Machine-learning estimates, not calculations

Pnnm Pd2B(101) on P63/mmc V2AlC(0001) by surrogate r²SCAN+rVV10 → work of separation (WoS) 4.7 J/m²
trigonal MgAl₂C₂ (0001) grown on cubic BP (111)B by surrogate r²SCAN+rVV10 → work of separation (WoS) 2.1 J/m²
cubic ThN (111) grown on cubic Mo₃Ge (111) by surrogate r²SCAN+rVV10 → work of separation (WoS) 3.5 J/m²
I41md TaAs(101) on P41212 Ti5Si4(100) by surrogate r²SCAN+rVV10 → work of separation (WoS) 3.5 J/m²
P63/mmc Dy(10-10) on P21/c NdSe2(100) by surrogate r²SCAN+rVV10 (remark: this method failed a lab check: work of separation) → work of separation (WoS) 1.8 J/m²
tetragonal CuInSe₂ (110) grown on cubic NaCl (100) by surrogate r²SCAN+rVV10 → work of separation (WoS) 0.3 J/m²
Fm-3m Th(111) on Cmcm TiSi2(021) by surrogate r²SCAN+rVV10 → work of separation (WoS) 2.9 J/m²
cubic VTc (100) grown on cubic Sc₃InN (100) by surrogate r²SCAN+rVV10 → work of separation (WoS) 3.2 J/m²
Fm-3m DyH2(110) on F-43m InP(110) by surrogate r²SCAN+rVV10 (remark: this method failed a lab check: work of separation) → work of separation (WoS) 1.2 J/m²
P42/mnm Bi2MgO6(101) on P42/nmc ZrO2(100) by surrogate r²SCAN+rVV10 → work of separation (WoS) 2 J/m²
tetragonal Zr₂Si (101) grown on cubic Ni₃Si (111) by surrogate r²SCAN+rVV10 → work of separation (WoS) 3.7 J/m²
Fm-3m Au(111) on Pm-3m NbO(100) by surrogate r²SCAN+rVV10 → work of separation (WoS) 3.1 J/m²
Im-3m Fe(100) on Pm-3m SrHg(111) by surrogate r²SCAN+rVV10 → work of separation (WoS) 1.9 J/m²
monoclinic Pd₅B₂ (100) grown on cubic Ni (110) by surrogate r²SCAN+rVV10 → work of separation (WoS) 3.8 J/m²
Pm-3m RuAl(110) on P63/mmc LiNbO2(0001) by surrogate r²SCAN+rVV10 (remark: this method failed a lab check: work of separation) → work of separation (WoS) 1 J/m²
tetragonal CoSn₂ (110) grown on cubic Ag (110) by surrogate r²SCAN+rVV10 → work of separation (WoS) 1.8 J/m²
cubic PrH₂ (110) grown on cubic CsCl (100) by surrogate r²SCAN+rVV10 (remark: this method failed a lab check: work of separation) → work of separation (WoS) 0.4 J/m²
tetragonal W₅Si₃ (100) grown on cubic Ni (100) by surrogate r²SCAN+rVV10 → work of separation (WoS) 3.4 J/m²
Ba (110)/SiO₂ (101) (α-cristobalite type) interface by surrogate r²SCAN+rVV10 (remark: this method failed a lab check: a work of adhesion's change between two substrates) → interfacial cleavage energy 0.4 J/m²
monoclinic Pt₃Si (11-1) grown on cubic MgAu (110) by surrogate r²SCAN+rVV10 → work of separation (WoS) 2.7 J/m²
tetragonal CuAu (001) grown on cubic Bi₂Ir₂O₇ (100) by surrogate r²SCAN+rVV10 → work of separation (WoS) 2 J/m²
cubic CuS₂ (100) grown on tetragonal SnF₄ (001) by surrogate r²SCAN+rVV10 (remark: this method failed a lab check: work of separation) → work of separation (WoS) 0.4 J/m²
orthorhombic Ir₃Si₄ (100) grown on cubic ZnS (100) by surrogate r²SCAN+rVV10 (remark: this method failed a lab check: work of separation) → work of separation (WoS) 1.3 J/m²
hexagonal Co (0001) grown on cubic Ta (110) by surrogate r²SCAN+rVV10 → work of separation (WoS) 4.9 J/m²